These calculated values have been blurred a little, so none is exact.

The value we adopt for the approximate r2SCAN meta-GGA segregation energy (from the interior of Ge) of the Br interstitial at the interface between Ge and the Si(110) substrate (at a coverage of 0.8 × 10¹⁴ atoms cm⁻²) (remark: another sort of site lies lower) is -0.03 eV.
Entry for Pb_Ge at the GaAs/Ge(001) heterointerface (at a coverage of 1.55 × 10¹⁴ atoms cm⁻²): approximate r2SCAN meta-GGA segregation energy (from the interior of Ge) = -0.3 eV.
Q: What is the approximate HSE06 hybrid DFT segregation energy (from the interior of Si) for substitutional Al on Ge or Si sites at the Si$_{0.5}$Ge$_{0.5}$/Si(111) interface (at a coverage of 1.95 × 10¹⁴ atoms cm⁻²) (remark: the alloy is an ordered stand-in)? A: about -0.29 eV.
The table lists the approximate r2SCAN meta-GGA segregation energy (from the interior of InP) for O substituting for As or P at the In$_{0.5}$Ga$_{0.5}$As/InP(001) interface (at a coverage of 1.43 × 10¹⁴ atoms cm⁻²) as about -0.17 eV.
System: Li in an interfacial interstitial site of the GaAs/Ge(001) heterostructure (at a coverage of 1.55 × 10¹⁴ atoms cm⁻²); functional: approximate HSE06 hybrid DFT; segregation energy (from the interior of Ge): about -0.13 eV.
